In0.625Al0.375As/Al0.875Ga0.125P0.5625Sb0.4375 interface on AlAs0.625Sb0.375(110) by ML-HSE06 + SOC (remark: this method failed a lab check) → electron barrier from the first layer into the second 0.3 eV
YCuS2 (space group Pnma), Y on the Cu site (YCu) by ML-HSE06 (remark: further charges may be stable) → transition level above valence band (0/-1) 2.6 eV
orthorhombic Ni3B (010) on cubic KCl (100) by ML-r²SCAN+rVV10 (remark: this method failed a lab check) → work of separation 0.8 J/m²
In0.0625Al0.9375As/In0.1875Al0.8125As0.75Sb0.25 on GaAs(001) by ML-HSE06 + SOC (remark: this method failed a lab check) → electron barrier from the first layer into the second 0.0 eV
AlP (aluminium phosphide) (space group P63mc), (21-30)-oriented surface, from the bulk band edges by ML-r²SCAN → ionization potential 5.9 eV
Zr2SiP (space group P21/m) by ML-r²SCAN → bulk modulus 145 GPa
HfCoCuSn (space group F-43m) by ML-HSE06 → predicted band gap 0.0 eV
Fm-3m Cu(111) on P-3m1 CaMg2N2(0001) by ML-r²SCAN+rVV10 with HSE06 band edges (remark: this method failed a lab check) → electron barrier 2.5 eV
C40 NbGe2 (10-10) on rhombohedral Bi (01-12) by ML-r²SCAN+rVV10 (remark: this method failed a lab check) → work of separation 1.4 J/m²
C6H6IKO4S (space group P21/c), (110) surface, from the bulk band edges by ML-HSE06 → ionization potential 6.4 eV
amorphous Ge45Se31Te24 by ML-r²SCAN (remark: a learned potential made the glass) → static dielectric constant 24
amorphous Sc10S86Te4 by ML-r²SCAN (remark: a learned potential made the glass) → static dielectric constant 7.2
Ag28Ge28Si9S35 glass by ML-r²SCAN+rVV10 (remark: a learned potential made the glass) → density 5.1 g/cm³
Ba8Bi5S (space group I-4) by ML-r²SCAN+rVV10 → shear modulus 14 GPa
K3Rb4Li3At2O12 (space group C2/m) by ML-r²SCAN → predicted band gap 1.5 eV
bilayer CrOBr by ML-r²SCAN+rVV10 (remark: this method failed a lab check) → work of separation 0.25 J/m²